Estimated by a model fitted to DFT

| Crystal | Symmetry | Case | Method | Remark | Result |
|---|---|---|---|---|---|
| low quartz (SiO2) | - | H–Ga complex (H_{i}–Ga_{Si}) | ML-estimated HSE | - | Eb (positive = bound) for neutral defects 6 eV |
| sinoite (Si2N2O) | - | Na–Ti complex (Na_{i}–Ti_{Si}) | ML-HSE | - | Eb (positive = bound) for (Ti_{Si}-Na_{i})^0 formed from Ti_{Si}^-1 + Na_{i}^+1 1.23 eV |
| h-BN | P6_3/mmc, hexagonal | vacancy–Sb complex (VB–SbB) | surrogate HSE | - | Eb (positive = bound) for (Sb_{B}-V_{B})^0 formed from Sb_{B}^+1 + V_{B}^-1 4.02 eV |
| zinc-blende GaAs | F-43m, cubic | O–O complex (OAs–OAs) | ML-predicted HSE | - | Eb (positive = bound) for neutral defects 1.29 eV |
| diamond-cubic Si | - | Se–vacancy pair moving on the Si sublattice, -1 charge state | surrogate r²SCAN | - | migration barrier 1.72 eV |
| ZnTe | F-43m | Au migration by the interstitial mechanism, zinc-blende, charge +1 | ML-estimated r²SCAN | - | migration barrier 0.42 eV |
| rutile GeO2 | P4_2/mnm, tetragonal | O–C complex (O_{i}–C_{O}) | surrogate HSE | - | Eb (positive = bound) for Fermi energy at the valence band edge 1.21 eV |
| beta-Si3N4 | P63/m | La on Si's site next to interstitial O | surrogate HSE | shallow levels aren't counted | trap level Et − Ev (−1/−2) 3.35 eV |
| wurtzite GaN | - | N–Hf complex (N_{i}–Hf_{Ga}) | ML-predicted HSE | - | Eb (positive = bound) for neutral defects 2.07 eV |
| HfO2 (hafnium oxide) | Pca2_1, orthorhombic | Ni–N complex (Ni_{i}–N_{O}) | ML-HSE | - | Eb (positive = bound) for (N_{O}-Ni_{i})^+5 formed from N_{O}^+3 + Ni_{i}^+2 -0.5 eV |
| alpha-Al2O3 | R-3c | Mg on Al's site next to Sn on Al's site | estimated HSE | shallow levels aren't counted | trap level Et − Ev (+1/0) 0.27 eV |
| zinc-blende GaP | F-43m | Si on Ga's site next to interstitial Na | estimated HSE | - | Eb (positive = bound) for neutral defects -0.09 eV |
| 2H-WSe2 | - | vacancy–Sb complex (VW–SbW) | ML-HSE | - | Eb (positive = bound) for neutral defects 0.65 eV |
| bulk 2H-MoS2 | - | Al_{i} diffusion, -1 charge state | ML-predicted r²SCAN | - | migration barrier 1.32 eV |
| monoclinic Ga2O3 | - | F–As complex (F_{i}–As_{Ga}) | ML-estimated HSE | - | Eb (positive = bound) for (As_{Ga}-F_{i})^-1 formed from As_{Ga}^0 + F_{i}^-1 0.31 eV |
| zinc-blende Si0.5Ge0.5 | - | Sb–Lu complex (SbSi–LuSi), long-range-ordered alloy | ML-predicted HSE | shallow levels aren't counted | trap level Et − Ev (+1/0) 0.02 eV |
| anatase TiO2 | I4_1/amd, tetragonal | F–C complex (FO–CO) | estimated HSE | - | Eb (positive = bound) for (C_{O}-F_{O})^-1 formed from C_{O}^-2 + F_{O}^+1 0.28 eV |
| monoclinic ZrO2 | - | Na–vacancy complex (Na_{i}–V_{Zr}) | ML-HSE | - | Eb (positive = bound) for (V_{Zr}-Na_{i})^+1 formed from V_{Zr}^0 + Na_{i}^+1 1.68 eV |
| cubic InP | F-43m, cubic | vacancy–O complex (VP–OP) | ML-predicted HSE | - | Eb (positive = bound) for (O_{P}-V_{P})^+2 formed from O_{P}^+1 + V_{P}^+1 0.16 eV |
| rhombohedral LaAlO3 | - | In–Cd complex (InLa–CdLa) | estimated HSE | - | Eb (positive = bound) for (Cd_{La}-In_{La})^-1 formed from Cd_{La}^-1 + In_{La}^0 0.11 eV |
| C54 TiSi2 | - | Lu–vacancy pair moving on the Si sublattice | surrogate r²SCAN | - | migration barrier 2.05 eV |
| rutile SnO2 | P4_2/mnm, tetragonal | Na–Ba complex (Na_{i}–Ba_{Sn}) | ML-estimated HSE | - | Eb (positive = bound) for (Ba_{Sn}-Na_{i})^+1 formed from Ba_{Sn}^0 + Na_{i}^+1 0.5 eV |
| CuAu-type In0.5Ga0.5As | - | Sc–P complex (ScGa–PIn), long-range-ordered alloy | ML-predicted HSE | - | Eb (positive = bound) for (P_{In}-Sc_{Ga})^+1 formed from P_{In}^+1 + Sc_{Ga}^0 0.25 eV |
| rock-salt MgO | - | F–Cd complex (F_{i}–Cd_{Mg}) | estimated HSE | - | Eb (positive = bound) for (Cd_{Mg}-F_{i})^-1 formed from Cd_{Mg}^0 + F_{i}^-1 0.18 eV |
| 4H-SiC | - | Ti–In complex (TiSi–InSi) | surrogate HSE | - | Eb (positive = bound) for Fermi energy at mid-gap 0.06 eV |
| cubic Y2O3 | Ia-3 | Se on O's site next to interstitial Co | ML-HSE | shallow levels aren't counted | trap depth Ec − Et (+1/0) 1.43 eV |
| zinc-blende AlAs | F-43m | C on Al's site next to Se on As's site | surrogate HSE | shallow levels aren't counted | trap level Et − Ev (+2/0) 0.8 eV |
| wurtzite AlN | P63mc | Cl on N's site next to interstitial Fe | surrogate HSE | - | Eb (positive = bound) for (Cl_{N}-Fe_{i})^+3 formed from Cl_{N}^+2 + Fe_{i}^+1 -1.31 eV |
| α-Ge | - | Ni–F complex (Ni_{i}–F_{i}) | estimated HSE | - | Eb (positive = bound) for (F_{i}-Ni_{i})^+1 formed from F_{i}^+1 + Ni_{i}^0 0.21 eV |
| bixbyite In2O3 | Ia-3 | C on O's site next to interstitial O | surrogate HSE | - | Eb (positive = bound) for Fermi energy at mid-gap 2.93 eV |
| zircon (ZrSiO4) | - | Zn–Te complex (ZnZr–TeO) | ML-HSE | shallow levels aren't counted | trap level Et − Ev (0/−1) 2.56 eV |
| zinc-blende ZnS | - | Y–Ga complex (YZn–GaZn) | estimated HSE | - | Eb (positive = bound) for neutral defects 0.99 eV |